{"compound": "orthorhombic Cu1 Te1(100) surface", "space_group": "Cmcm, no. 63", "method": "ML-RPBE", "DFT-RPBE OH adsorption energy [eV]": 1.11}
{"compound": "P4mm barium titanate (110)/P4mm barium titanate (110) stack, coincidence cell 2", "method": "ML-r2SCAN+rVV10", "remark": "this method failed a lab check", "interface separation energy [J m⁻²]": 3.00}
{"compound": "orthorhombic O4 Sn1 Zn2(001) surface", "space_group": "Pnma, no. 62", "method": "ML-r2SCAN", "ionisation energy [eV]": 6.96}
{"compound": "zinc (101̄0)/single-layer tungsten diselenide contact", "method": "ML-r2SCAN+rVV10 with HSE06 band edges", "remark": "this method failed a lab check", "n-SBH [eV]": 0.88}
{"compound": "tin (100)/single-layer bismuth oxychloride contact", "method": "ML-r2SCAN+rVV10 with HSE06 band edges", "remark": "this method failed a lab check", "n-SBH [eV]": -0.23}
{"compound": "hexagonal Cr1 Ge1 Hf1", "space_group": "P6̄2m, no. 189", "method": "ML-r2SCAN", "formation energy [eV atom⁻¹]": -0.49}
{"compound": "BiTaO4", "space_group": "C2/c", "system": "O vacancy", "method": "ML-r2SCAN with HSE06 band edges", "remark": "further charges may be stable", "E(+1/0) - E_VBM [eV]": 3.04}
{"compound": "tin (101)/single-layer zirconium trisulfide contact", "method": "ML-r2SCAN+rVV10 with HSE06 band edges", "remark": "this method failed a lab check", "n-SBH [eV]": 0.10}
{"compound": "a-SiO₂/a-HfO₂ interface with W–Sn oxide interlayer (cation ratio 75:25)", "method": "ML-r2SCAN", "remark": "a learned potential made the glass; this method failed a lab check; the HfO2 is largely crystalline", "V_th shift [V]": -0.245}
{"compound": "Bi-La-O-N glass (cation ratio Bi:La = 84:16, N/(N+O) = 0.08)", "method": "ML-r2SCAN+rVV10", "remark": "a learned potential made the glass", "modulus of elasticity [GPa]": 42.6}
{"compound": "monolayer GeSe on Bi(01-12)", "method": "ML-r2SCAN+rVV10", "rigid work of separation [J m⁻²]": 0.44}
{"compound": "triclinic C₁₅H₁₁CrNO₃", "space_group": "P1̄, no. 2", "method": "ML-r2SCAN+rVV10", "effective hole mass [m_0]": 26.2}